Provenance: each value below was estimated by a machine-learned model emulating the named method, and none was calculated or measured. Some random noise has been added.

The surrogate r2SCAN+rVV10 prediction for the relaxed work of separation of α-MoB-type WB(112) coated with RuAl(110), with N impurities at 5.2e14 cm⁻² at the boundary (remark: this method has passed no lab check, and failed one on pairs that react) is 3.6 J/m2.
In this work, the relaxed interfacial work of separation for Cd(0001)/B-ended CuAl2-type Ta₂B(001) with Cl at a dose of 1.1e15 cm^-2 between film and substrate (remark: not checked against measurements) at the surrogate r²SCAN level is 0.34 J/m2.
For the Pb(111)/Si-ended caesium chloride-type RuSi(111) boundary decorated with S impurities at 1.1e15 cm⁻² (remark: this method has passed no lab check, and failed one on pairs that react), the relaxed work of adhesion expected from surrogate r2SCAN+rVV10 is 0.8 J/m2.
Result for NiAl(110) on molybdenum disilicide-type MoSi₂(001) with 2/3 ML of H trapped beneath the film (remark: not checked against measurements), surrogate r²SCAN level, work of adhesion (energy per area to part the interface into relaxed surfaces, leaving the impurity where the energy is lower): 1.2 J/m2.
In surrogate r²SCAN, the relaxed work of adhesion associated with the Ta(110)-on-B-type pentoxide-type Nb₂O₅(111) interface carrying 1.2e15 atoms/cm² of B (remark: not checked against measurements) is 0.98 J/m2.
If surrogate r2SCAN+rVV10 is used for Cu(111)/Al₂O₃(112̄0) (corundum type) with Cl at 0.16 monolayer coverage between film and substrate (remark: this method failed a lab check: a work of adhesion's change between two substrates), the resulting work of separation is about 0.43 J/m2.
Surrogate r2SCAN+rVV10 relaxed separation work (lower of the values for leaving the impurity on the film or on the substrate) for Cd(0001) in contact with Al₂O₃(100) (β-gallia type) across an interface containing Cr at a dose of 8.2e14 cm^-2 (remark: this method failed a lab check: a work of adhesion's change between two substrates): 0.7 J/m2.
What does surrogate r2SCAN+rVV10 give for the relaxed separation work (lower of the values for leaving the impurity on the film or on the substrate) of Cr(110)/rock salt-type ZrN(110) with H at a dose of 1.1e15 cm^-2 between film and substrate (remark: this method has passed no lab check, and failed one on pairs that react)? 2.4 J/m2.
We report the surrogate r2SCAN+rVV10 relaxed work of adhesion for Sb(0001) on Nb-ended aluminium diboride-type NbB₂(0001) with H at 2.8 atoms per nm² between them (remark: this method has passed no lab check, and failed one on pairs that react) as 1.7 J/m2.
The value we adopt for the surrogate r²SCAN relaxed adhesion energy (work per area to split the interface, minimized over which surface keeps the impurity) of Pt(001) bonded to scheelite-type SrMoO₄(112) with B at a dose of 1.2e15 cm^-2 in between (remark: not checked against measurements) is 0.67 J/m2.
The surrogate r2SCAN+rVV10 prediction for the relaxed adhesion energy (work per area to split the interface, minimized over which surface keeps the impurity) of the Rh(001)/lithium niobate-type LiNbO₃(112̄0) interface after the addition of 1.1e15 S atoms per square centimetre (remark: this method failed a lab check: a work of adhesion's change between two substrates) is 0.27 J/m2.
The surrogate r²SCAN number for the relaxed film-substrate work of separation of a layer of Ir(111) on a substrate of antifluorite-type Na₂O(111) with 2/3 ML of S sandwiched between them (remark: not checked against measurements) is about 0.5 J/m2.
The surrogate r²SCAN separation energy per unit area (after relaxation, impurity kept on the side that minimizes the energy) for Pd(001) on ZrO₂(101) (tetragonal zirconia type) with an amount of Si equivalent to 0.42 ML where the two meet (remark: not checked against measurements) is about 0.3 J/m2.
For the relaxed interfacial work of separation for Ag(001) bonded to B-type pentoxide-type Nb₂O₅(111) with B at a coverage of 0.92 ML in between (remark: this method failed a lab check: a work of adhesion's change between two substrates), the surrogate r2SCAN+rVV10 value is about 1.27 J/m2.
The entry for V-ended A15-type V₃Si(001) covered first with 3.4 atoms of O per square nanometre and then with Mo(110) (remark: not checked against measurements) records the surrogate r²SCAN separation energy per unit area (after relaxation, impurity kept on the side that minimizes the energy) as 2.48 J/m2.
Based on surrogate r²SCAN, the relaxed adhesion energy (work per area to split the interface, minimized over which surface keeps the impurity) for Mo(110) on CrB-type VB(101) with Cr at 2.2 atoms per nm² trapped beneath the film (remark: not checked against measurements) is estimated at 4.5 J/m2.
